Estimates, from a fitted model

Columns: ML-estimated maximum zone-centre phonon frequency [meV]; ML-estimated thermal conductivity [W/(m K)]; ML-estimated formation enthalpy [eV/atom]
Cl9 Rb3 Sb2 38.1, 0.50, -1.54
I6 K2 Pd1 24.8, 0.69, -0.83
Br9 K3 V2 34.2, 0.73, -1.53
Ca1 Mg2 O6 Te1 [Fm-3m, #225] 95.8, 3.78, -2.55
TbAs0.5Sb0.5 23.1, 8.8, -1.46
N2 Pt1 Rb2 134, 2.38, -0.21
Na2Sm2Zr2Tl2O11 84.1, 1.90, -2.70
Ag1 Cs1 O2 80.4, 2.30, -0.81
Fe3 La4 Nd1 O12 [R32, #155] 83.2, 3.12, -3.04
Lu0.83Y0.17VO4 112, 6.8, -3.15
As2 Ba2 F2 O5 107, 1.43, -2.63
Ce1 O1 S1 61.6, 3.65, -3.02
Sr2MgSb2 28.8, 1.15, -1.03
Ca3 La1 Nb3 O12 104, 1.30, -3.29
Ba3 Nb2 Ni1 S9 54.2, 0.68, -1.60
Li2IrS3 47.0, 3.60, -0.95
CoTaO4 109, 5.3, -2.32
Ba9 Eu3 S12 Se2 Tl4 31.7, 0.84, -1.98
In1.8Fe0.2O3 82.3, 5.7, -1.86
Bi2 K6 Ta1 22.7, 0.91, -0.30
Sc0.95Y0.05Cl 38.7, 2.39, -1.78
NaCr2PbF9 [C2/c] 78.2, 1.04, -2.86
Ge0.97Si0.03O2 120, 16.5, -1.98
N3 Na2 234, 4.25, -0.07